Estimates, from a fitted model

# ML-estimated compression modulus [GPa]
Co0.1Rh0.9: 260
Cr2(SeO3)3: 34.0
Mg3Lu2Ba7Si6O25: 105
lead monobromide (Fm-3m): 22.7
Ni12CaBr6: 64
Cs5V5MnCl6O13: 24.1
GeSO4: 20.9
RbMn2Te3: 18.5
CsGeS2 (R-3m): 17.4
FeEu2O4F: 129
BaRuSe3 (Pnma): 60
Nb7N8: 278
Ca0.25Sr0.75O: 96
aluminum vanadate: 120
CoAl2YCe6C4: 79
Sb0.79Cd0.21O2: 144
ReAlBa2O6: 170
InP2Pd2: 114
AlCu2Ag: 121
PtTa2C: 293
InCdPSe: 60
GaV3AlSmO12: 116
Nd0.96Gd0.04: 33.1
OsTiO4: 245
SnCrTe3: 33.2
thallium(III) selenide: 22.2
Rb4Sb3PbI9Cl6: 13.5
K0.95Ni0.744Sn1.116Se2: 28.0
Na2SbO4: 64
Ca2Zn7F18 (P-1): 80
Ba3Y4IF17: 62
WGa2 (P6_222): 166